Machine-learning estimates, not calculations

| crystal | case | method | binding energy with pair and constituents neutral [eV] |
|---|---|---|---|
| zinc-blende InP | La atom occupying an In site beside B substituting for In | surrogate HSE06 | 0.25 |